1. AgCu5La2 (#63): ML-DFT (r2SCAN) cohesive energy 3.91 eV/atom
2. Hf5Se8 (#8): ML-r²SCAN+rVV10 highest plasma frequency 3.20 eV
3. Sr2Ge3O8 (C2/m): ML-DFT (r2SCAN) highest polar longitudinal frequency 734 cm-1
4. La3Al4In6GaPd17 (P2/m): ML-DFT (r2SCAN) daylight through a 10 nm film 34.8 %
5. KMgNaO2 (#15): ML-r²SCAN+SOC conduction spin splitting coefficient α 0.0000 eV Å
6. CaNiTi2 (#11): ML-DFT (r2SCAN) reflectance (550 nm) 50.6 %
7. CrCoP2 (Pmc21): ML-DFT (r2SCAN) longitudinal sound speed 7.28 km/s
8. Ca12Fe14Mn4SnSr3 (#115): ML-DFT (r2SCAN) unscreened plasma energy of free electrons 1.75 eV
9. manganese(II) arsenate (#14): ML-r²SCAN+U vibrational free energy (1000 K) -229 meV/atom
10. As3Pd4Sr2Zn (#115): ML-DFT (r2SCAN) hydrostatic bulk modulus 95 GPa
11. CdS7Ti2Y2 (#12): ML-DFT (r2SCAN) reflectance (650 nm) 22.7 %
12. AgHoO2 (#166): ML-DFT (r2SCAN) (remark: 4f levels left out) estimated gap slope with log volume -1.84 eV
13. Ga2NiPd3Sr2 (#156): ML-DFT (r2SCAN) lowest plasmon 9.5 eV
14. Ag6Mg3PoSeSi3Te13 (#2): ML-r²SCAN+rVV10 vibrational free energy (200 K) -14.8 meV/atom
15. B4MgS7 (#31), point defect B_i, in the growth environment that most promotes this defect: ML-r²SCAN with HSE06 band edges (remark: further charges may be stable) formation energy with Fermi level at valence band top (charge -1) 6.62 eV
16. BaCa3Au (Pm-3m): ML-DFT (r2SCAN) interband ε2 (0.75 eV) 32.5
17. KSe2Tl (#166): ML-r²SCAN+rVV10 shifted to the HSE06 gap refractive index at 589 nm (across c) 3.51
18. ordered RhAgSn0.5Si0.5As (#115): ML-DFT (r2SCAN) states at Fermi level with spin-orbit coupling 0.313 per eV per atom
19. GdK2S4Sc (#164): ML-r²SCAN+rVV10 shifted to the HSE06 gap refractive index at 589 nm (across c) 2.40
20. Au3Ca2Mg6Pd4Sn2 (#14): ML-DFT (r2SCAN) reflectance (dip in reflectance) 52.1 %
21. Ba4FeSn2 (#122): ML-r²SCAN+rVV10 cohesive energy 3.36 eV/atom
22. Ba2LaAg2 (R-3m): ML-r²SCAN+rVV10 density 5.24 g/cm³
23. Au2Ca2Sn (#127): ML-DFT (r2SCAN) elastic constant (C66) 30.0 GPa
24. N18ZnZr17 (#8), neutral point defect V_N: ML-DFT (r2SCAN) change of the net moment by a vacancy 0.000 μB